Surrogate-model predictions.

ML-DFT-r2SCAN run on amorphous Se oxynitride with 37% N (remark: a learned potential made the glass) finished: per-atom formation energy = -1.0 eV atom⁻¹
ML-DFT-PBEsol run on tetragonal AcMgCo3 intermetallic (I4mm), (112) slab finished: E_surf = 1.2 J/m^2
ML-DFT-r2SCAN run on V4Bi3 (C2/m), (20-1) surface finished: E_surf = 0.4 J/m^2
an ML model of a dielectric-dependent hybrid with spin–orbit coupling run on KTaO3/La0.5Y0.5ScO3 on PbHfO3(001) (remark: this method failed a lab check) finished: valence band offset Ev(KTaO3) − Ev(La0.5Y0.5ScO3) = 0.2 eV